Approximate values: calculated results with some random noise added.

For tetragonal Hf3Te2(001) grown on rhombohedral Zr3O(10-11), approximate r2SCAN+rVV10 gives the separation work as about 1.57 J m⁻².
The approximate r2SCAN+rVV10 functional places the separation work for trigonal SrMg2Bi2(10-11) grown on trigonal Sm2O2Se(01-11) at 1.1 J m⁻².
The predicted ideal work of separation (W_sep) for Mg(0001) in contact with Mo2C(111), using approximate r2SCAN+rVV10, is about 3.0 J m⁻².
For the separation work for hexagonal Pr(0001) grown on hexagonal V2AlC(0001), the approximate r2SCAN+rVV10 value is 3.0 J m⁻².
The predicted separation work for monoclinic Cu2SnS3(010) grown on cubic PbSe(110), using approximate r2SCAN+rVV10, is about 0.69 J m⁻².
The approximate r2SCAN+rVV10 value of the separation work for α-MoB(001) grown on cubic NdSe(100) is 1.27 J m⁻².
Applied to cubic TmMg(111) grown on orthorhombic W2C(010), approximate r2SCAN+rVV10 gives the separation work as 4.51 J m⁻².
Result for rhombohedral Bi2Se3(0001) grown on trigonal Ge2As2Te5(0001), approximate r2SCAN+rVV10 level, separation work: about 0.39 J m⁻².
For CuAu(101) on CaF2(110) (fluorite structure) (remark: this method failed a lab check: a work of adhesion's change between two substrates), approximate r2SCAN+rVV10 gives the ideal work of separation (W_sep) as about 0.3 J m⁻².
The approximate r2SCAN+rVV10 number for the interfacial work of separation of the 1T-TaS2 bilayer (remark: this method failed a lab check: work of separation) is 0.58 J m⁻².
The entry for Fm-3m TaN(100) on P6/mmm ThNi2(10-10) records the approximate r2SCAN+rVV10 separation work as about 3.6 J m⁻².
We consider I4/mmm VNi3(001) on P4/nmm WO3(001) (remark: this method failed a lab check: work of separation), for which the approximate r2SCAN+rVV10 separation work is 2.27 J m⁻².
The separation work for Pm-3m MgAg(111) on R-3c Al2O3(0001) (remark: this method failed a lab check: work of separation), according to approximate r2SCAN+rVV10, is 1.98 J m⁻².
